Estimates, from a fitted model

The ML-estimated Debye temperature of Os$_4$LiGe$_{12}$ is roughly 492 kelvin. The ML-estimated Debye temperature of Lu$_2$Si$_8$Co is roughly 413 kelvin. The ML-estimated Debye temperature of Fe$_{2.64}$GeS$_{0.2}$Te$_{1.8}$ is roughly 200 kelvin. The ML-estimated Debye temperature of K2CaF4 is roughly 317 kelvin. The ML-estimated Debye temperature of PrCe$_4$P$_{12}$ is roughly 361 kelvin. The ML-estimated Debye temperature of FeSb is roughly 232 kelvin. The ML-estimated Debye temperature of AlCoNi is roughly 426 kelvin. The ML-estimated Debye temperature of CoV2C is roughly 605 kelvin.